Task: estimate the ML-r²SCAN result for cadmium in hexagonal close-packed cobalt at 850 K.
Answer: segregation free energy at grain boundaries (ΔF_seg) -0.58 eV

Q: What does an ML model of a learned potential give for glassy Ga0.18As0.17Se0.65?
A: The density is 4.43 g/cm^3.

Q: What does ML-r2SCAN with HSE06 band edges give for PtGe2 on diamond(110) (remark: this method failed a lab check)?
A: The Schottky barrier to the conduction band is 4.26 eV.

Task: estimate the ML-r2SCAN+rVV10 result for Fm-3m Mg2Ge(110) on Pnma BaCu2S2(001) (remark: this method failed a lab check).
Answer: work of separation per unit area 1.59 J m-2

Task: estimate the ML-r²SCAN result for cubic Cu2 O6 Sc1 Te1 (Fm-3m).
Answer: shear modulus μ 69 GPa

Task: estimate the ML-r²SCAN result for trigonal In3 Mg2 N9 Y14 (P-3m1).
Answer: B0 97 GPa

Q: What does ML-r²SCAN give for CdSi2F2 (I4/mmm)?
A: The shear modulus μ is 21.5 GPa.

Task: estimate the ML-r²SCAN result for NbO on ZnTe(110).
Answer: interfacial energy σ -0.31 J m-2